TcPt on top of HfSiO4 by ML-DFT-r2SCAN (remark: a learned potential made the glass) → unrelaxed work of adhesion 1.1 J m⁻²
Ru3La on top of HfO2, with 4.5 interfacial O atoms per nm² by ML-DFT-r2SCAN (remark: a learned potential made the glass) → unrelaxed work of adhesion 3.0 J m⁻²
TaNi on amorphous ZrO2 by ML-DFT-r2SCAN (remark: a learned potential made the glass) → unrelaxed work of adhesion 3.2 J m⁻²
Y3Sb on amorphous SiO2 by ML-DFT-r2SCAN (remark: a learned potential made the glass) → unrelaxed work of adhesion 2.6 J m⁻²